Values estimated by a neural network:

| Formula | Space group | System | Theory | Result |
|---|---|---|---|---|
| hexagonal Pd3C | P63/mmc | (10-11) surface | an ML model of the study of adsorption in HSE06 (starting from r²SCAN's structures) | energy of nitrogen adsorption with the Heyd–Scuseria–Ernzerhof (HSE06) functional 0.20 eV |
| Sc2Zr2O7 | Fd-3m | (111) surface | ML-r2SCAN meta-GGA | ΔE_H* (r2SCAN) -0.15 eV |
| NbIr3 | I4/mmm | (112) surface | ML-RPBE | RPBE-calculated hydrogen adsorption energy ΔE_H* -0.53 eV |
| orthorhombic Hf3AgN4 | Cmmm | (021) surface | an ML model of the study of adsorption in HSE06+D4 (starting from r²SCAN's structures) | HSE06-D4 Ead of H -0.73 eV |
| orthorhombic Ag4Cu4Sr3 | Immm | (010) surface | an ML model of the study of adsorption in HSE06 (starting from r²SCAN's structures) | energy of fluorine adsorption with the Heyd–Scuseria–Ernzerhof (HSE06) functional -2.24 eV |
| triclinic Pd3Mo7Y7Ca4 | P1 | (1-10) surface | ML-RPBE | RPBE-calculated hydrogen adsorption energy ΔE_H* -0.82 eV |
| monoclinic HfTeS4 | C2/m | (100) surface | ML-r2SCAN meta-GGA | OOH adsorption energy (r2SCAN) 4.60 eV |
| tetragonal Co4Al5 | I4/mmm | (105) surface | ML-BEEF-vdW, on RPBE's structures | BEEF-vdW hydrogen adsorption energy E_ads -0.49 eV |
| orthorhombic Sc2BC | Cmcm | (010) surface | an ML model of the study of adsorption in HSE06 (starting from r²SCAN's structures) | ΔE_ads(OH) at the HSE06 level -1.90 eV |
| WTiN | Cmmm | (100) surface | ML-r2SCAN meta-GGA | ΔE_O* (r2SCAN) -2.20 eV |
| monoclinic AlY4At5 | C2/m | (100) surface | ML-r2SCAN meta-GGA | CH3 adsorption energy (r2SCAN) 0.39 eV |
| LaCaP3Ge2 | Pmma | (001) surface | ML-r2SCAN meta-GGA | CO adsorption energy (r2SCAN) -0.50 eV |
| cubic Pd12YB4 | Im-3 | (100) surface | an ML model of the study of adsorption in HSE06+D4 (starting from r²SCAN's structures) | HSE06-D4 Ead of S -2.10 eV |
| Mg3VPd3Au6 | R3m | (11-20) surface | an ML model of the study of adsorption in HSE06+D4 (starting from r²SCAN's structures) | HSE06-D4 Ead of S -1.74 eV |
| cubic ordered Zr0.5Hf0.5Au2 | F-43m | (110) surface | an ML model of the study of adsorption in HSE06 (starting from r²SCAN+rVV10's structures) | energy of hydrogen adsorption with the Heyd–Scuseria–Ernzerhof (HSE06) functional -0.66 eV |
| triclinic BiTi3BaRb4Sb3 | P1 | (110) surface | ML-RPBE | RPBE-calculated hydrogen adsorption energy ΔE_H* -0.31 eV |
| ScRu3As2 | C2/m | (11-3) surface | ML-r2SCAN meta-GGA | ΔE_H* (r2SCAN) -1.01 eV |
| Cd5Al6O14 | Cmc21 | (110) surface | ML-BEEF-vdW, on RPBE's structures | BEEF-vdW oxygen adsorption energy E_ads 2.53 eV |
| Th5As4Te | C2/m | (112) surface | an ML model of the study of adsorption in HSE06+D4 (starting from r²SCAN's structures) | HSE06-D4 Ead of H -0.30 eV |
| tetragonal Zn2NiCo | P4/mmm | (111) surface | an ML model of the study of adsorption in HSE06 (starting from r²SCAN's structures) | ΔE_ads(CO) at the HSE06 level -1.97 eV |
| Ti3SiC | Pm-3m | (211) surface | ML-RPBE | RPBE-calculated nitrogen adsorption energy ΔE_N* -2.39 eV |
| YbCd2 | P63/mmc | (0001) surface | ML-RPBE | RPBE-calculated oxygen adsorption energy ΔE_O* -1.70 eV |
| monoclinic C8Ge3 | C2/m | (113) surface | ML-RPBE | RPBE-calculated hydrogen adsorption energy ΔE_H* -0.30 eV |
| triclinic Li2B2Si5O13 | P-1 | (010) surface | an ML model of the study of adsorption in HSE06 (starting from r²SCAN's structures) | ΔE_ads(H2O) at the HSE06 level -0.84 eV |
| orthorhombic AlScCu4 | Pmmn | (001) surface | ML-RPBE | RPBE-calculated nitrogen adsorption energy ΔE_N* -0.72 eV |
| trigonal Sn2GaCo2 | P-3m1 | (0001) surface | ML-RPBE | RPBE-calculated hydrogen adsorption energy ΔE_H* -0.01 eV |
| RbTlSiTe2S | C2/m | (010) surface | ML-RPBE | RPBE-calculated carbon adsorption energy ΔE_C* 4.75 eV |
| trigonal Zn2Pd3Rh | P-3m1 | (11-20) surface | ML-r2SCAN meta-GGA | HCOO adsorption energy (r2SCAN) -1.55 eV |
| orthorhombic Pd3IrSnNiIn3Hf4 | Imm2 | (010) surface | ML-r2SCAN meta-GGA | CO adsorption energy (r2SCAN) -1.89 eV |
| hexagonal CoNi2O3 | P63/mmc | (10-16) surface | ML-r2SCAN meta-GGA | ΔE_H* (r2SCAN) -0.18 eV |
| rhombohedral ZnCu5Zr | R-3m | (10-17) surface | ML-r2SCAN meta-GGA | ΔE_H* (r2SCAN) -0.74 eV |
| tetragonal SnIn4Te3 | I4/mmm | (100) surface | an ML model of the study of adsorption in HSE06 (starting from r²SCAN's structures) | ΔE_ads(HCOO) at the HSE06 level -0.59 eV |